Source of all values: a machine-learned model estimating the named method's output, not calculations or measurements. Some random noise has been added.

If ML-predicted HSE06 is used for the dopant-decorated vacancy P2V in Ge (Fd-3m) with the F interstitial attached, the resulting trapping energy (energy released when the neutral cluster binds one more neutral interstitial) is about 1.7 eV.
For Ni(001)/Y2SiO5(001) (X2 oxyorthosilicate structure) with 1/4 ML of S between film and substrate (remark: this method failed a lab check: a work of adhesion's change between two substrates), the ML-predicted r2SCAN+rVV10 work of separation is 1.0 J/m².
The segregation energy (best interface site versus semiconductor bulk, negative values favour pile-up) obtained with ML-predicted r2SCAN for one Mo atom in an interstitial position where Ni5Ga3 meets Si(111) (remark: an idealized interface) is -2.5 eV.
The ML-predicted HSE06 value of the binding energy (neutral pair relative to its separate neutral parts, positive if bound) for the first-neighbour pair formed by an extra Mo atom between lattice sites and interstitial Al in germanium is about 1.26 eV.
The entry for interstitial Sc at the junction of amorphous Al2Mg2O5 and Si(001) (remark: an idealized interface; a learned potential made the glass) records the ML-predicted r2SCAN interface segregation energy (referenced to the dopant inside the semiconductor, negative if the best interface site attracts it) as -1.5 eV.
